ML estimates for possibly hypothetical materials

NiW2VB3 (space group Cmcm) | ML-r²SCAN | density of states at the Fermi energy 0.334 per eV per atom
La4Si2O7Se3 (space group I41/amd), Zr_La | ML-HSE06 (remark: further charges may be stable) | charge-state transition level (0/-1) under the CBM 0.67 eV
CsHICl (space group Pm) | ML-r²SCAN | r²SCAN bandgap excluding SOC 4.58 eV
KAsBr2F2 (space group C2) | ML-r2SCAN+U shifted to the HSE06 gap | refractive index along the c axis at 589 nm 1.80
CoMgHf2F12 (space group P2/m) | ML-r²SCAN | highest magnetic moment on any atom 2.57 μ_B
Hf4SnC2N (space group P-6m2) | ML-r²SCAN | Re(ε) at 633 nm 0.4
Ti3Rh5 on InAs(110) | ML-r2SCAN with HSE06 band edges (remark: this method failed a lab check) | Schottky barrier to the valence band 0.65 eV
ScTeCl (space group Pnma) | ML-r2SCAN+rVV10 shifted to the HSE06 gap | birefringence in the long-wavelength limit 0.38
VCuCaOF6 (space group Ima2) | ML-r²SCAN | max. atomic-sphere spin moment ms 0.70 μ_B
ScCuCaSeS2 (space group P-1) | ML-r²SCAN | inverse volume compressibility 56 GPa
MnUSrBaO6 (space group P1) | ML-r2SCAN+U and HSE06 | ionic dielectric constant 15.2
NMnPdO4 (space group Imma) | ML-r2SCAN+U shifted to the HSE06 gap | refractive index along the c axis at 589 nm 3.26
WCa2BaN4 (space group Pmn21) | ML-r²SCAN | energy separation between the two lowest conduction bands 0.06 eV
monoclinic ZrS3(001)/wurtzite-derived Zn2PN3(100) stack | ML-r2SCAN+rVV10 | minimum distance across the interface d_min 2.79 Å
ZnPtRhHf (space group F-43m) | ML-r²SCAN | average sound velocity 1.47 km/s
TiVRu2 (space group P4/mmm) | ML-r²SCAN | elastic tensor component C12 164 GPa